## C16H8F8I4S2 [P-1, triclinic], I_S + S_I antisite pair, charge: 0
ML-DFT-r2SCAN results
ΔE for site exchange of a nearby atom pair: 2.68 eV

## Pd3Sb4O6F6 [I-43m, cubic], Sb_Pd + Pd_Sb antisite pair, charge: 0
ML-DFT-r2SCAN results
ΔE for site exchange of a nearby atom pair: 2.91 eV

## In26GaP27 [R3m], Ga and In on each other's sites, charge: 0
ML-r²SCAN+rVV10 results
ΔE for site exchange of a nearby atom pair: -0.21 eV

## LiSr2Ge3 [Fddd], Ge and Sr on each other's sites, charge: 0
ML-DFT-r2SCAN results
ΔE for site exchange of a nearby atom pair: 4.30 eV

## VTaO5 [Pnma, orthorhombic], Ta/V site exchange, charge: 0
ML-DFT-r2SCAN results
ΔE for site exchange of a nearby atom pair: 1.60 eV

## Sr7Ta6Co21 [R-3], Ta and Sr on each other's sites, charge: 0
ML-DFT-r2SCAN results
ΔE for site exchange of a nearby atom pair: 2.08 eV

## åkermanite (dicalcium magnesium disilicate), Ca_Mg + Mg_Ca antisite pair, charge: 0
ML-DFT-r2SCAN results
ΔE for site exchange of a nearby atom pair: 2.00 eV

## Ga2Sr3N4 [C2/c, monoclinic], Sr_Ga + Ga_Sr antisite pair, charge: 0
ML-DFT-r2SCAN results
ΔE for site exchange of a nearby atom pair: 3.89 eV

## CaFe2O4-type strontium yttrium oxide, Sr_Y + Y_Sr antisite pair, charge: 0
ML-DFT-r2SCAN results
ΔE for site exchange of a nearby atom pair: 1.39 eV

## zinc orthotellurate [Pa-3, cubic], Zn_Te + Te_Zn antisite pair, charge: 0
ML-DFT-r2SCAN results
ΔE for site exchange of a nearby atom pair: 4.44 eV

## MgCa2LiN2 [R3m, rhombohedral], Mg_Li + Li_Mg antisite pair, charge: 0
ML-DFT-r2SCAN results
ΔE for site exchange of a nearby atom pair: 0.22 eV

## lanthanum vanadate [I41/amd, tetragonal], La/V site exchange, charge: 0
ML-DFT-r2SCAN results
ΔE for site exchange of a nearby atom pair: 6.71 eV